ML estimates (not simulated directly):

When monoclinic barium strontium yttrium selenide (Ba₄Sr₂Y₆Se₁₅) (P2₁, monoclinic) is calculated with ML-HSE06 hybrid DFT, the estimated energy band gap is 2.17 eV. When Sr6Zr3Sc2Bi2Se18 (Cm) (at 300 K) is calculated with ML-r²SCAN+rVV10, the isotope-pure lattice thermal conductivity (LTC) is 1.12 W/(m·K). We ran ML-r²SCAN+rVV10 on a-Nb₂O₅-TiO₂-La₂O₃ (molar ratio 31.5:63:5.5) (remark: a learned potential made the glass) and found that its E-modulus is 92 GPa. When a-Zr₀.₄₉Hf₀.₂₇Si₀.₂₄O₀.₈N₀.₈ is calculated with ML-r²SCAN+rVV10 (remark: a learned potential made the glass), the formation energy is -2.49 eV atom⁻¹. When monoclinic Ca₂Al₂GeO₇ (P2₁, monoclinic) is calculated with ML-HSE06 hybrid DFT, the high-frequency dielectric constant ε∞ is 2.82. When the wurtzite-derived Zn₂PN₃(100)/pyroxene-type BiGaO₃(001) heterojunction is calculated with ML-r²SCAN+rVV10 with HSE06 band edges, the VBM of Zn₂PN₃ relative to BiGaO₃ is 0.50 eV. When a N-on-Se substitution in monoclinic strontium selenide (SrSe₂) (C2/c, monoclinic) is calculated with ML-r²SCAN+rVV10 with HSE06 band edges (remark: further charges may be stable), the acceptor ionization energy (−/0) is 1.01 eV. We ran ML-r2SCAN meta-GGA on the (010) surface of Ca2Ru (Pnma) and found that its E_surf is 0.63 J m⁻². We ran ML-r²SCAN+rVV10 on two-layer ZrF₃ (bulk space group 151) (remark: this method failed a lab check) and found that its W_sep is 0.347 J m⁻². We ran ML-DD-RSH-CAM on a Sb-on-Sn substitution in orthorhombic MgSnAsP (I2₁2₁2₁, orthorhombic) (remark: further charges may be stable) and found that its (0/+) thermodynamic transition level above the valence band edge is 1.59 eV. We ran ML-HSE06 hybrid DFT on rhombohedral Lu₉Bi₃B₁₂Mo₂O₄₂ (R3, rhombohedral) and found that its estimated energy band gap is 3.39 eV. When a (213̄1) slab of hexagonal palladium gallium germanide (PdGa₆Ge₂) (P6̄2m, hexagonal) is calculated with an ML model of the study of adsorption in HSE06 (starting from r²SCAN's structures), the HSE06-calculated hydrogen adsorption energy ΔE_H is 0.14 eV. We ran ML-RPBE on a (1 0 0)-oriented orthorhombic RbTa₂Mo₂Si₈N₁₆ surface (Amm2, orthorhombic) and found that its adsorption energy of OH calculated with the RPBE functional is 0.75 eV. We ran ML-r2SCAN meta-GGA on CaGa2SnAs2N (I41/amd) and found that its ΔHf is -0.50 eV atom⁻¹. We ran ML-r²SCAN+rVV10 on a-HfO₂-SiO₂-MgO-TiO₂ (molar ratio 40:39:14:7) (remark: a learned potential made the glass) and found that its ρ is 5.46 g/cm^3. We ran ML-r2SCAN meta-GGA on monoclinic Zr₃TaAl₃Pd₂ intermetallic (P2₁/c, monoclinic) and found that its ΔHf is -0.59 eV atom⁻¹.